ScO (Fm-3m), (111) surface by ML-r²SCAN → work function 3.92 eV
CaAgZn (20-1) (C2/m) by ML-r²SCAN+rVV10 → work function 2.86 eV
YGa2W (P-3m1), (0001) surface by ML-r²SCAN → work function 2.95 eV
SrPd₂Ag₃ (11-20) (P6/mmm) by ML-r²SCAN → work function 3.84 eV